Machine-learning estimates, not calculations

At the surrogate r2SCAN+rVV10 level, R-3m Ti5Al2C3(0001) on F-43m ZnS(110) (remark: this method failed a lab check: work of separation) shows a work of interfacial separation of 2.9 J/m2.